Within ML-r2SCAN+rVV10, amorphous gallium-tin-selenium-sulfur (31 at.% Ga, 6 at.% Sn, 56 at.% Se and 7 at.% S) (remark: a learned potential made the glass) is found to have a Young's modulus of 32.1 GPa.

amorphous C65H35 at 2.841 g/cm³ was studied in ML-r2SCAN+rVV10 (remark: a learned potential made the glass), where its Young's modulus equals 578 GPa.

a-Sr-Ti-O (cation ratio Sr:Ti = 64:36) was studied in ML-r2SCAN+rVV10 (remark: a learned potential made the glass), where its Young's modulus equals 64 GPa.

a-Si-Al-Zn-O (cation ratio Si:Al:Zn = 69:28:3) was studied in ML-r2SCAN+rVV10 (remark: a learned potential made the glass), where its Young's modulus equals 75 GPa.

Within ML-r2SCAN+rVV10, amorphous arsenic-nitrogen (84 at.% As and 16 at.% N, 2.589 g/cc) (remark: a learned potential made the glass) is found to have a Young's modulus of 65 GPa.

molybdenum-tungsten-boron amorphous alloy (55 at.% Mo, 17 at.% W and 28 at.% B) was studied in ML-DFT-r2SCAN (remark: a learned potential made the glass; the modulus is about 15% above a fully relaxed glass's), where its Young's modulus equals 245 GPa.

iron-cobalt-boron amorphous alloy (45 at.% Fe, 17 at.% Co and 38 at.% B) was studied in ML-DFT-r2SCAN (remark: a learned potential made the glass; the modulus is about 15% above a fully relaxed glass's), where its Young's modulus equals 220 GPa.

Within ML-r2SCAN+rVV10, amorphous Si48H28C18N6 at 1.704 g/cm³ (remark: a learned potential made the glass) is found to have a Young's modulus of 55 GPa.

Within ML-DFT-r2SCAN, cobalt-hafnium-tantalum-boron amorphous alloy (60 at.% Co, 11 at.% Hf, 5 at.% Ta and 24 at.% B) (remark: a learned potential made the glass; the modulus is about 15% above a fully relaxed glass's) is found to have a Young's modulus of 187 GPa.

a-Zr-Hf-Nb-O (cation ratio Zr:Hf:Nb = 56:38:6) was studied in ML-r2SCAN+rVV10 (remark: a learned potential made the glass), where its Young's modulus equals 140 GPa.

Within ML-r2SCAN+rVV10, amorphous indium-arsenic-sulfur (31 at.% In, 54 at.% As and 15 at.% S) (remark: a learned potential made the glass) is found to have a Young's modulus of 43.9 GPa.

amorphous germanium-antimony-sulfur (17 at.% Ge, 10 at.% Sb and 73 at.% S) was studied in ML-r2SCAN+rVV10 (remark: a learned potential made the glass), where its Young's modulus equals 13.9 GPa.

Within ML-r2SCAN+rVV10, a-Al32.3Hf9.1O42.2N16.4 (remark: a learned potential made the glass) is found to have a Young's modulus of 173 GPa.

a-Si-Mg-Zr-O (cation ratio Si:Mg:Zr = 54:40:6) was studied in ML-r2SCAN+rVV10 (remark: a learned potential made the glass), where its Young's modulus equals 92 GPa.

amorphous antimony-tellurium-selenium (12 at.% Sb, 19 at.% Te and 69 at.% Se) was studied in ML-r2SCAN+rVV10 (remark: a learned potential made the glass), where its Young's modulus equals 16.0 GPa.

amorphous Te59Hf41 oxide was studied in ML-r2SCAN+rVV10 (remark: a learned potential made the glass), where its Young's modulus equals 64 GPa.